Estimated by a model fitted to DFT

crystal	space group	system	theory	result
silicon	-	extra Fe atom between lattice sites and a single As atom replacing Si side by side	ML-predicted HSE06	binding energy (positive if they attract) (Fermi level at the conduction band's bottom) 0.09 eV
wurtzite GaN	-	Si on Ga's site next to Te on N's site	surrogate HSE06	pair binding energy for a Fermi level at mid-gap -0.61 eV
monoclinic ZrO2	-	interstitial Be atom paired with N occupying one O site at nearest-neighbour distance	estimated HSE06	association energy for N_O(+5) + Be_i(+2) → N_O–Be_i(+7) -1.11 eV
monoclinic HfO2	-	nearest-neighbour configuration of the Al_Hf substitutional defect and Be substituting for Hf	surrogate HSE06	binding energy (positive if they attract) (Al_Hf(0) + Be_Hf(+1) → Al_Hf–Be_Hf(+1)) 1.39 eV
C	Fd-3m	interstitial C atom adjacent to substitutional Nb on the C site	ML-predicted HSE06	binding energy associated with Nb_C(0) + C_i(-1) → Nb_C–C_i(-1) 5.02 eV
rutile SnO2	-	substitutional C on the Sn site with Ta substituting for Sn as its nearest neighbour	ML-estimated HSE06	binding energy (positive if they attract) (Fermi level at mid-gap) 0.51 eV
sphalerite ZnSe	-	nearest-neighbour configuration of Ti substituting for Zn and substitutional Ni on the Zn site	ML-estimated HSE06	binding energy for all-neutral constituents 0.25 eV
Hf0.5Zr0.5O2 in hafnia's polar orthorhombic form, with Hf and Zr in alternate (001) planes	-	first-neighbour pair formed by Ta at a site normally held by Zr and one K atom in place of a host Zr atom	surrogate HSE06	binding energy with the Fermi level at the conduction band's bottom -0.9 eV